Estimated by a model fitted to DFT

Calculations on Ti5Si4 (001)/Nb3Si2 (100) with surrogate r²SCAN+rVV10 yield an ideal work of separation of 4.62 J/m2.

With surrogate r²SCAN+rVV10, we obtain for the Sc (0001)/LaScO3 (100) interface (remark: this method failed a lab check: a work of adhesion's change between two substrates) an ideal work of separation of 2.18 J/m2.

Calculations on the Ce (001)/ZnTiO3 (10−14) interface with surrogate r²SCAN+rVV10 (remark: this method failed a lab check: a work of adhesion's change between two substrates) yield an ideal work of separation of 2.29 J/m2.

With surrogate r²SCAN+rVV10, we obtain for Fe3Si (110)/YZn (110) an ideal work of separation of 2.91 J/m2.

With surrogate r²SCAN+rVV10, we obtain for CuTe (001)/GeAsSe (001) (remark: this method failed a lab check: work of separation) an ideal work of separation of 0.26 J/m2.

With surrogate r²SCAN+rVV10, we obtain for ZrIr3 (111)/Ca3BN3 (110) (remark: this method failed a lab check: work of separation) an ideal work of separation of 2.14 J/m2.

Calculations on Ti3InN (100)/TiB2 (10-12) with surrogate r²SCAN+rVV10 yield an ideal work of separation of 4.46 J/m2.

With surrogate r²SCAN+rVV10, we obtain for Fm-3m LaH2(111) on P21/m TaSe3(10-2) an ideal work of separation of 1.72 J/m2.

With surrogate r²SCAN+rVV10, we obtain for V2Se9 (110)/PbClF (001) an ideal work of separation of 0.21 J/m2.

Calculations on Nb3Se4 (10-10)/NbRuSb (110) with surrogate r²SCAN+rVV10 (remark: this method failed a lab check: work of separation) yield an ideal work of separation of 1.62 J/m2.

With surrogate r²SCAN+rVV10, we obtain for Ru2B3 (10-11)/NbRuSb (100) (remark: this method failed a lab check: work of separation) an ideal work of separation of 3.19 J/m2.

With surrogate r²SCAN+rVV10, we obtain for P63/mmc Cr2AlC(0001) on P4mm BaTiO3(100) (remark: this method failed a lab check: work of separation) an ideal work of separation of 2.61 J/m2.

With surrogate r²SCAN+rVV10, we obtain for I41/amd Sn(100) on R3m MoS2(0001) (remark: this method failed a lab check: work of separation) an ideal work of separation of 0.42 J/m2.

Calculations on WP2 (010)/TiSi (110) with surrogate r²SCAN+rVV10 yield an ideal work of separation of 2.31 J/m2.

With surrogate r²SCAN+rVV10, we obtain for Pb2O3 (10-1)/LiF (100) an ideal work of separation of 0.47 J/m2.

With surrogate r²SCAN+rVV10, we obtain for P63/mmc Ti2GaN(10-10) on Cmcm BaPd(010) an ideal work of separation of 1.13 J/m2.

With surrogate r²SCAN+rVV10, we obtain for YH2 (111)/Tm (0001) an ideal work of separation of 2.12 J/m2.

Calculations on PdCoO2 (0001)/HfSi (001) with surrogate r²SCAN+rVV10 yield an ideal work of separation of 4.85 J/m2.

With surrogate r²SCAN+rVV10, we obtain for P63/mmc Pm(0001) on P42/mnm Ti2N(111) an ideal work of separation of 2.8 J/m2.

With surrogate r²SCAN+rVV10, we obtain for P4/mmm FePt(100) on I4/mmm Sr2TiO4(001) (remark: this method failed a lab check: work of separation) an ideal work of separation of 1.01 J/m2.

Calculations on P63/mmc Tc(10-10) on Pmmn Cu3Sn(021) with surrogate r²SCAN+rVV10 yield an ideal work of separation of 4 J/m2.

With surrogate r²SCAN+rVV10, we obtain for Hf2S (0001)/ThRh3 (111) an ideal work of separation of 4.61 J/m2.

With surrogate r²SCAN+rVV10, we obtain for YIr2 (100)/RbI (110) (remark: this method failed a lab check: work of separation) an ideal work of separation of 0.7 J/m2.

Calculations on R-3m RbTmS2(10-11) on F-43m ThNiSn(110) with surrogate r²SCAN+rVV10 yield an ideal work of separation of 1.23 J/m2.